At the ML-r²SCAN+rVV10 level, S<sub>7</sub>Sn<sub>2</sub>Sr<sub>3</sub> (space group Cmmm, #65) shows a formation energy from the elements of -1.43 eV/atom.

According to ML-DFT (r2SCAN), AuClSi<sub>7</sub>Sr<sub>4</sub>V<sub>7</sub> (space group P-4m2, #115) has a bulk modulus of 71 GPa.

According to ML-r²SCAN+rVV10 with HSE06 band edges, Fm-3m TbTe(100) on P63/mmc MoS2(0001) (remark: this method failed a lab check; 4f levels left out) has an n-type SBH of 0.40 eV.

At the ML-DFT (r2SCAN) level, Re3Cd on amorphous Al2O3 (remark: a learned potential made the glass) shows an unrelaxed W<sub>sep</sub> of 0.86 J/m2.

According to ML-r²SCAN+rVV10, PrNiSb (space group F-43m) (remark: 4f levels left out) has an estimated bandgap of 0.44 eV.

According to ML-r²SCAN+rVV10, LuOI in bilayer form (remark: this method failed a lab check) has an ideal work of separation of 0.265 J/m2.

At the ML-DFT (r2SCAN) level, the (10-11) surface of BaPt4Zn6 (space group P-6m2) shows a specific surface energy of 1.06 J/m2.

At the ML-DFT (r2SCAN) level, c-BN(110) contacted by TaMoN shows an interface energy E<sub>int</sub> of 2.64 J/m2.

According to an ML model of the study of a defect (r²SCAN+rVV10, against HSE06's band edges), an aluminum substitutional on zirconium in ZrC<sub>15</sub>H<sub>14</sub> (space group P3, #143) (remark: further charges may be stable) has an energy of formation of the defect with the Fermi energy at the gap centre, in the growth limit that favours it of 1.28 eV.

At the ML-DFT (r2SCAN) level, the interface between crystalline Mn<sub>3</sub>HfN<sub>4</sub> and HfO<sub>2</sub> (remark: a learned potential made the glass; this method failed a lab check) shows an effective work function (EWF) of 4.00 eV.

According to an ML model of a learned potential, amorphous Ta-Si-Sc-O-N (cation ratio Ta:Si:Sc = 49:35:16, N/(N+O) = 0.3) has a mass density ρ<sub>m</sub> of 5.61 g/cm^3.

At the ML-DFT (r2SCAN) level, C<sub>2</sub>NOZr<sub>4</sub> (space group P2/m, #10) shows a modulus of rigidity (G) of 154 GPa.

At the ML-DFT (r2SCAN) level, CuHf<sub>6</sub>Sn<sub>2</sub> (space group Cm, #8) shows a modulus of rigidity (G) of 61 GPa.

According to ML-DFT (r2SCAN), LiMg<sub>4</sub>N<sub>3</sub> (space group P3m1, #156) has a modulus of rigidity (G) of 64 GPa.

According to ML-r²SCAN+rVV10, CsFrHfLi<sub>2</sub>O<sub>4</sub> (space group C222, #21) has an estimated bandgap of 4.31 eV.

At the ML-DFT (r2SCAN) level, HLaLiO<sub>2</sub>S (space group R3m, #160) shows a formation energy from the elements of -2.24 eV/atom.

According to ML-DFT (r2SCAN), amorphous Si–Te–Se (25 at.% Si, 3 at.% Te and 72 at.% Se) (remark: a learned potential made the glass) has a dielectric constant κ (static) of 6.36.

At the ML-r²SCAN+rVV10 level, LaRu<sub>2</sub>(110) (Fd-3m) grown on LaOS(201) (Cmce) (remark: this method failed a lab check) shows a work of separation W<sub>sep</sub> of 2.38 J/m2.

At the ML-DFT-PBEsol level, CaSeSr (space group R3m, #160) shows an intrinsic resistivity at 300 K of 30.2 micro-ohm cm.

According to ML-DFT (r2SCAN), SrTc<sub>4</sub>Y<sub>6</sub> (space group Fmm2, #42) has an estimated bandgap of 0.00 eV.

According to ML-DFT (r2SCAN), melt-quenched amorphous Si–Ti–O (32.67 at.% Si, 0.67 at.% Ti and 66.67 at.% O) (remark: a learned potential made the glass) has an energy of formation of -2.92 eV/atom.

At the ML-DFT (r2SCAN) level, Ba2AgIn4Sn3 (space group P-4m2) shows a formation energy from the elements of -0.43 eV/atom.

According to ML-r²SCAN+rVV10 with HSE06 band edges, a MoC(10-11) (P-6m2)/AgCl(100) (Fm-3m) stack (remark: this method failed a lab check) has an n-type SBH of 0.53 eV.

At the ML-DFT (r2SCAN) level, F<sub>3</sub>La (space group P-3m1, #164) shows an estimated bandgap of 6.88 eV.

According to ML-r²SCAN+rVV10 with HSE06 band edges, a PdCu<sub>3</sub>(100) (Pm-3m)/MoS<sub>2</sub>(0001) (P6<sub>3</sub>/mmc) stack (remark: this method failed a lab check) has an n-type SBH of 0.57 eV.

According to ML-r²SCAN+U, ZnCoO3 (space group C2/c) (remark: without LO-TO splitting) has a highest optical phonon frequency at Γ of 712 cm⁻¹.

At the ML model of a dielectric-dependent hybrid with spin–orbit coupling level, β-Ga2O3/β-Al0.25Ga1.75O3 on β-Bi2O3(−201) (remark: this method failed a lab check) shows a ΔE<sub>v</sub> (β-Ga<sub>2</sub>O<sub>3</sub> relative to β-Al<sub>0.25</sub>Ga<sub>1.75</sub>O<sub>3</sub>) of 0.03 eV.

At the ML-DFT (r2SCAN) level, Ra24MnZr5O36 (space group P-3) shows a bulk modulus of 79 GPa.

At the ML-DFT (r2SCAN) level, RbSr2IO6 (space group R-3) shows an electron band mass of 0.62 m0.

According to ML-r²SCAN+rVV10, amorphous Ge–Te–S (37 at.% Ge, 33 at.% Te and 30 at.% S) (remark: a learned potential made the glass) has a formation energy E<sub>f</sub> of -0.08 eV/atom.

According to ML-r²SCAN, quasi-harmonic to first order, LiMgMoO<sub>6</sub>Y (space group P2/c, #13) has a r2SCAN-calculated average linear thermal expansivity at T = 300 K of 13.5 10⁻⁶/K.

At the ML-r²SCAN with HSE06 band edges level, interstitial beryllium in Be<sub>2</sub>O<sub>4</sub>Ti (space group P2<sub>1</sub>/c, #14) (at the allowed chemical potentials that minimize its formation energy) (remark: further charges may be stable) shows a formation energy (E<sub>F</sub> = E<sub>g</sub>/2) of -0.57 eV.